Neural-network predictions for real and hypothetical materials:

When Ta12Mn3FeCo2 (P-3m1) is calculated with ML-r²SCAN, the Fermi-level density of states is 0.670 per eV per atom.